Predictions of a model fitted to DFT

ML-r2SCAN+rVV10 with HSE06 band edges predicts that the SnO (001)/HfSe$_2$ (0001) heterojunction has a VBO (SnO relative to HfSe$_2$) of 0.87 eV. ML-r2SCAN+rVV10 with HSE06 band edges gives the As$_2$Se$_3$ (010)/Y$_3$TaO$_7$ (010) heterojunction a VBO (As$_2$Se$_3$ relative to Y$_3$TaO$_7$) of 1.55 eV. ML-r2SCAN+rVV10 with HSE06 band edges predicts that the CaTiO$_3$ (100)/AlGaN$_2$ (100) [wurtzite (11-20)] heterojunction has a VBO (CaTiO$_3$ relative to AlGaN$_2$) of -1.66 eV. ML-r2SCAN+rVV10 with HSE06 band edges gives a film of P4/mmm K₂PtCl₄(100) on R-3 Y₆WO₁₂(01-12) a VBO (K$_2$PtCl$_4$ relative to Y$_6$WO$_{12}$) of 0.23 eV. ML-r2SCAN+rVV10 with HSE06 band edges predicts that the CaF$_2$ (110)/ZnSe (100) heterojunction has a VBO (CaF$_2$ relative to ZnSe) of -4.77 eV. ML-r2SCAN+rVV10 with HSE06 band edges gives the K$_2$Se$_3$ (010)/Bi$_2$TeO$_5$ (100) heterojunction a VBO (K$_2$Se$_3$ relative to Bi$_2$TeO$_5$) of 1.28 eV. ML-r2SCAN+rVV10 with HSE06 band edges gives the Mg$_2$NF (101)/MnPS$_3$ (001) heterojunction a VBO (Mg$_2$NF relative to MnPS$_3$) of 1.76 eV. ML-r2SCAN+rVV10 with HSE06 band edges predicts that the Ca$_3$Ti$_2$O$_7$ (100)/PbSe (100) heterojunction has a VBO (Ca$_3$Ti$_2$O$_7$ relative to PbSe) of -2.47 eV. ML-r2SCAN+rVV10 with HSE06 band edges predicts that the MgWO$_4$ (110)/InGaP$_2$ (100) [zincblende (110)] heterojunction has a VBO (MgWO$_4$ relative to InGaP$_2$) of -3.46 eV. ML-r2SCAN+rVV10 with HSE06 band edges predicts that the Ba$_3$V$_2$O$_8$ (01$\bar{1}$2)/La$_2$Hf$_2$O$_7$ (110) heterojunction has a VBO (Ba$_3$V$_2$O$_8$ relative to La$_2$Hf$_2$O$_7$) of -0.51 eV. ML-r2SCAN+rVV10 with HSE06 band edges predicts that the rhombohedral BaTiO$_3$ (11$\bar{2}$0)/Cs$_2$TeCl$_6$ (100) heterojunction has a VBO (BaTiO$_3$ relative to Cs$_2$TeCl$_6$) of -0.17 eV. ML-r2SCAN+rVV10 with HSE06 band edges predicts that the cubic HfO$_2$ (111)/BiPO$_4$ (10$\bar{1}$0) heterojunction has a VBO (HfO$_2$ relative to BiPO$_4$) of 0.88 eV. ML-r2SCAN+rVV10 with HSE06 band edges gives I4/mmm CaO2(001) on P42/mbc SeO2(100) a VBO (CaO$_2$ relative to SeO$_2$) of 3.05 eV. ML-r2SCAN+rVV10 with HSE06 band edges gives the hexagonal MoTe$_2$ (0001)/AgCu$_2$PS$_4$ (010) heterojunction a VBO (MoTe$_2$ relative to AgCu$_2$PS$_4$) of 0.74 eV. ML-r2SCAN+rVV10 with HSE06 band edges gives the Si (110)/KHoS$_2$ (10$\bar{1}$4) heterojunction (remark: 4f levels left out) a VBO (Si relative to KHoS$_2$) of 1.72 eV. ML-r2SCAN+rVV10 with HSE06 band edges gives F-43m BP(110) on Pnna GeAsSe(001) a VBO (BP relative to GeAsSe) of 0.39 eV. ML-r2SCAN+rVV10 with HSE06 band edges predicts that the Mg$_2$Si (111)/tetragonal HfO$_2$ (101) heterojunction, fit 2 has a VBO (Mg$_2$Si relative to HfO$_2$) of 4.80 eV. ML-r2SCAN+rVV10 with HSE06 band edges gives the MgTe$_2$ (110)/CaMgC$_2$O$_6$ (10$\bar{1}$4) heterojunction a VBO (MgTe$_2$ relative to CaMgC$_2$O$_6$) of 3.56 eV. ML-r2SCAN+rVV10 with HSE06 band edges predicts that the tetragonal HfO$_2$ (001)/SrMg$_2$As$_2$ (0001) heterojunction, fit 2 has a VBO (HfO$_2$ relative to SrMg$_2$As$_2$) of -4.45 eV. ML-r2SCAN+rVV10 with HSE06 band edges predicts that the KF (100)/Ag$_2$ZnSiO$_4$ (010) heterojunction has a VBO (KF relative to Ag$_2$ZnSiO$_4$) of -2.72 eV. ML-r2SCAN+rVV10 with HSE06 band edges predicts that the Si$_2$N$_2$O (110)/rhombohedral Al$_2$O$_3$ (0001) heterojunction has a VBO (Si$_2$N$_2$O relative to Al$_2$O$_3$) of 1.30 eV. ML-r2SCAN+rVV10 with HSE06 band edges gives the ErAuSn (110)/Ag$_3$PS$_4$ (100) heterojunction (remark: 4f levels left out) a VBO (ErAuSn relative to Ag$_3$PS$_4$) of 1.60 eV. ML-r2SCAN+rVV10 with HSE06 band edges gives Pnma GeSe(100) on P41212 TeO2(110) a VBO (GeSe relative to TeO$_2$) of 1.68 eV. ML-r2SCAN+rVV10 with HSE06 band edges predicts that the AgAlO$_2$ (11$\bar{2}$0)/MgCN$_2$ (01$\bar{1}$2) heterojunction has a VBO (AgAlO$_2$ relative to MgCN$_2$) of 0.19 eV.